crystal & space group & case & theory & remark & result \\
\hline
HfS2 & P63/mmc & Dy on Hf's site, in the growth that favours it most & ML-r2SCAN+rVV10 with HSE06 band edges & further charges may be stable & defect formation energy with EF halfway between the VBM and CBM 1.07 eV \\
SrNb2O4 & Pbcm & Y on Sr's site & an ML model of the study of a defect (r2SCAN, against HSE06's band edges) & further charges may be stable & E_form (mid-gap Fermi level, growth conditions favoring the defect) 1.12 eV \\
rhombohedral Bi3GaO6 & R-3 & Mg_Ga defect, defect formation energy minimized over growth conditions & ML-r2SCAN with HSE06 band edges & further charges may be stable & defect formation energy with EF halfway between the VBM and CBM -0.50 eV \\
Ga5Bi2Sb3 & Pmna & Ga vacancy, in the growth that favours it most & ML-r2SCAN+rVV10 with HSE06 band edges & further charges may be stable & defect formation energy with EF halfway between the VBM and CBM 0.92 eV \\
La3CuGeSe7 & P63 & Ir on La's site, in the growth that favours it most & ML-r2SCAN+rVV10 with HSE06 band edges & further charges may be stable & defect formation energy with EF halfway between the VBM and CBM 2.23 eV \\
ScSbSe3 & Fdd2 & Li on Se's site, in the growth that favours it most & ML-r2SCAN+rVV10 with HSE06 band edges & further charges may be stable & defect formation energy with EF halfway between the VBM and CBM 1.64 eV \\
triclinic ordered GeSe0.25S0.75 & P-1 & Sb_S defect, defect formation energy minimized over growth conditions & ML-r2SCAN+rVV10 with HSE06 band edges & further charges may be stable & defect formation energy with EF halfway between the VBM and CBM 1.01 eV \\
rhombohedral BiScTe3 & R3m & Sn_Bi defect, defect formation energy minimized over growth conditions & ML-r2SCAN+rVV10 with HSE06 band edges & further charges may be stable & defect formation energy with EF halfway between the VBM and CBM -0.47 eV \\
monoclinic S2TeZn3 & Cc & Ge_Te defect, defect formation energy minimized over growth conditions & ML-r2SCAN with HSE06 band edges & further charges may be stable & defect formation energy with EF halfway between the VBM and CBM 1.89 eV \\
NaY2InSn4S9 & P1 & In vacancy, in the growth that favours it most & ML-r2SCAN with HSE06 band edges & further charges may be stable & defect formation energy with EF halfway between the VBM and CBM 0.44 eV \\
orthorhombic Ca2N3P & Cmc2_1 & Li_Ca defect & an ML model of the study of a defect (r2SCAN, against HSE06's band edges) & further charges may be stable & E_form (mid-gap Fermi level, growth conditions favoring the defect) 0.04 eV \\
tetragonal K2PdS12Sn5 & P4/n & F_S defect & an ML model of the study of a defect (r2SCAN, against HSE06's band edges, with one trapped carrier's self-interaction removed) & further charges may be stable & E_form (mid-gap Fermi level, growth conditions favoring the defect) 0.76 eV \\